Surrogate-model predictions

1. zinc blende ZnS, Ga–Fe complex (Ga_Zn–Fe_Zn): ML-estimated HSE06 binding energy (positive if they attract) (between neutral defects) 0.39 eV